Machine-learning estimates, not calculations

| crystal | functional | remark | work of separation [J/m²] |
|---|---|---|---|
| CaSnO3(10-14) [R-3]/TiO2(112) [I41/amd] stack | surrogate r2SCAN+rVV10 | - | 1.2 |
| Na3OCl(100) [Pm-3m]/TaON(11-1) [P21/c] stack | surrogate r2SCAN+rVV10 | - | 1.6 |
| Ir3Si(101) [I4/mcm]/NbAs2(10-1) [C2/m] stack | surrogate r2SCAN+rVV10 | - | 2.6 |
| Ti2AlN(0001) [P63/mmc]/Nb3Sn(110) [Pm-3n] stack | surrogate r2SCAN+rVV10 | - | 4.1 |
| P63mc CdBr2(0001) on P-3m1 CaMg2Sb2(0001) | surrogate r2SCAN+rVV10 | - | 0.2 |
| Fm-3m PtSn2(110) on Fm-3m DyH2(110) | surrogate r2SCAN+rVV10 | - | 1.4 |
| YB12(111) [Fm-3m]/PrHg(100) [Pm-3m] stack | surrogate r2SCAN+rVV10 | - | 3.7 |
| I4/mcm Ni2B(110) on Cmce KO(111) | surrogate r2SCAN+rVV10 | this method failed a lab check: work of separation | 0.7 |